Machine-learning estimates, not calculations

{"compound": "monoclinic HfO2", "space_group": "P21/c", "system": "As at a site normally held by O directly beside the Mn_Hf substitutional defect", "method": "ML-predicted HSE06", "remark": "shallow levels aren't counted", "-2/-3 level, VBM-referenced [eV]": 3.69}